{"formula": "Y3AgAs2Se2", "sg": "P-4m2", "case": "for T = 300 K", "xc": "ML-r2SCAN", "median lifetime (heat carriers) [ps]": 8}
{"formula": "Cu2RhAg8", "sg": "C2/m", "xc": "ML-r2SCAN", "transverse sound speed [km/s]": 1.8}
{"formula": "Ca2InSnGe2Au4", "sg": "P4/nmm", "xc": "ML-r2SCAN", "estimated band gap with spin-orbit coupling [eV]": 0.0}
{"formula": "Al2Sr5Si5", "sg": "C2/m", "xc": "ML-r2SCAN", "width of hyperbolic range [eV]": 0.15}
{"formula": "MgCdZn(SH)S2Cl", "sg": "P3m1", "xc": "ML-HSE06+D3", "volume [Å³ per atom]": 20}
{"formula": "KH2SeF", "sg": "Pmma", "xc": "ML-r2SCAN+rVV10", "density [g/cm³]": 2.5}
{"formula": "C15H10AgN5O4", "sg": "P3m1", "xc": "ML-r2SCAN+rVV10 shifted to the HSE06 gap", "birefringence at long wavelengths": 0.3}
{"formula": "Re3LuY2Ba6O18", "sg": "I-4m2", "xc": "ML-r2SCAN", "Young's modulus [GPa]": 179}
{"formula": "NbNi9Al2", "sg": "P4/mmm", "xc": "ML-r2SCAN", "interband ε2 (1.5 eV)": 53}
{"formula": "HgCuLaS3", "sg": "P21/m", "xc": "ML-r2SCAN", "highest phonon frequency [cm-1]": 314}
{"formula": "Si2O2F3", "sg": "Cc", "xc": "ML-r2SCAN+U", "minimum lattice thermal conductivity [W/(m K)]": 0.76}
{"formula": "CaSrBaAsP", "sg": "Cmc21", "xc": "ML-r2SCAN+rVV10", "vibrational free energy (600 K) [meV/atom]": -191}